ML estimates for real and hypothetical materials (not first-principles results).

With ML-r2SCAN, we obtain for MgNiZn₂O₄(001) [No. 121] a surface formation energy of 1.52 J/m^2.
With ML-HSE06 with spin–orbit coupling, we obtain for the interface of In₀.₃₁₂₅Ga₀.₆₈₇₅P with Zn₀.₄₃₇₅Mg₀.₅₆₂₅S (substrate: In₀.₆₂₅Ga₀.₃₇₅P(110)) (remark: this method failed a lab check) a conduction-band offset (Zn₀.₄₃₇₅Mg₀.₅₆₂₅S minus In₀.₃₁₂₅Ga₀.₆₈₇₅P) of 0.25 eV.
With ML-r2SCAN, we obtain for amorphous Si65La33Ti2 oxynitride with 35% N (remark: a learned potential made the glass) an estimated band gap including tail states of 2.94 eV.
Calculations on AgCuSb2S4 [C2/c] with ML-r2SCAN+D4 yield an estimated energy gap of 1.19 eV.
With ML-r2SCAN+rVV10, we obtain for non-crystalline Zn₀.₇₁In₀.₁₄Ge₀.₁₁Ga₀.₀₄O₁.₂ (remark: a learned potential made the glass) a mass density of 5.63 g cm⁻³.
Calculations on non-crystalline Ge₀.₁₅Si₀.₁₆Se₀.₆₉ with ML-r2SCAN+D3 (remark: a learned potential made the glass) yield an estimated band gap excluding tail states of 1.91 eV.
With ML-r2SCAN+rVV10, we obtain for La₃FeSiS₇ [No. 173] (temperature: 300) an isotopically pure average lattice thermal conductivity at 300 K (r2SCAN, BTE) of 1.38 W m⁻¹ K⁻¹.
With ML-RPBE, we obtain for Nb₂GaC(101̄3) [No. 194] a S adsorption energy (RPBE) of -2.68 eV.
With ML-HSE06, we obtain for ZrTh3O8 [Pca21] an estimated energy gap of 5.78 eV.
With ML-r2SCAN+rVV10, we obtain for Hf₂Te (100)/HfN (100) (remark: this method failed a lab check) an ideal work of separation (W_sep) of 1.66 J/m^2.
Calculations on Y₂Ti₅Al₃Bi₄Sb₃ [No. 20] with ML-r2SCAN+rVV10 yield an E_form of -0.54 eV/atom.
With ML-HSE06, we obtain for FeMn₂RhN [No. 123] an estimated energy gap of 0.00 eV.
Calculations on Ta₃W/Al₂O₃ with ML-r2SCAN (remark: a learned potential made the glass; this method failed a lab check) yield an effective gate work function φ_m,eff of 3.89 eV.
With ML-r2SCAN, we obtain for FRhGe₂ [No. 63] an unscreened plasma frequency of 3.71 eV.
Calculations on amorphous Hf60Ge36Al4 oxide with ML-r2SCAN+rVV10 (remark: a learned potential made the glass) yield a formation energy per atom (E_form) of -2.97 eV/atom.
Calculations on the interface of InAs with MgS₀.₃₁₂₅Se₀.₆₈₇₅ (substrate: InP(001)) with ML-HSE06 with spin–orbit coupling (remark: this method failed a lab check) yield a conduction-band offset (MgS₀.₃₁₂₅Se₀.₆₈₇₅ minus InAs) of 1.26 eV.
With ML-r2SCAN+rVV10, we obtain for P63mc InN(11-20) on R-3m PtCoO2(01-12) (remark: this method failed a lab check) an ideal work of separation (W_sep) of 1.71 J/m^2.
Calculations on Hf₃Ta/HfO₂ with ML-r2SCAN (remark: a learned potential made the glass) yield an unrelaxed interfacial separation energy per unit area of 3.91 J/m^2.
With ML-r2SCAN, we obtain for Na₂Al₃O₄N [No. 119] an E_form of -2.50 eV/atom.
With ML-r2SCAN+rVV10 with HSE06 band edges, we obtain for ML WSSe (S side down)/VTe₂ (remark: this method failed a lab check) an electron barrier height of 0.84 eV.
With ML-r2SCAN, we obtain for Y₂₈Ta₂Mn₃₅Ru₁₀ [No. 6] a G-modulus of 42.0 GPa.
With ML-r2SCAN+rVV10 on a learned potential's paths, we obtain for Sr vacancy hopping in RaSr₂S₃ [No. 164] (ion charge: 3, path: the easiest) a migration energy of 1.75 eV.
Calculations on BaCu₂GeS₄ [No. 121] with ML-r2SCAN yield an E_form of -0.91 eV/atom.
With ML-r2SCAN+rVV10, we obtain for a-Ga₀.₆Lu₀.₃₁Ag₀.₀₉ (remark: a learned potential made the glass) a Young's modulus of elasticity of 80 GPa.